Properties predicted by machine learning.

ML-r²SCAN run on B6CO2 [P-31m], (2-1-12) surface finished: surface energy = 2.22 J/m2
ML-r²SCAN run on tetragonal FOTi [P4/mmm], (102) facet finished: work function = 3.25 eV
ML-r2SCAN with HSE06's shift run on amorphous Hf61Al23N16 oxide (remark: a learned potential made the glass; this method failed a lab check) finished: predicted Tauc gap = 4.55 eV
ML-r2SCAN with hybrid band edges run on amorphous Ho0.6Sn0.4O1.24N0.31 on GaN (remark: a learned potential made the glass; this method failed a lab check; 4f levels left out) finished: electron barrier = -0.07 eV
ML-r²SCAN run on Sr6RhPt2 [P-31m] finished: predicted band gap = 0.00 eV
ML-r²SCAN run on Al3Hf on top of ZrO2, with 7 interfacial O atoms per nm² (remark: a learned potential made the glass) finished: unrelaxed work of separation = 3.17 J/m²
ML-HSE06 + spin-orbit coupling run on In0.9375Al0.0625As0.5P0.5–InAlAs (50% In) heterointerface grown on InP(001) (remark: this method failed a lab check) finished: hole barrier from the first layer into the second = 0.09 eV
an ML model of a learned potential run on a-As11Sc12Se12Te65 finished: density = 5.27 g/cm³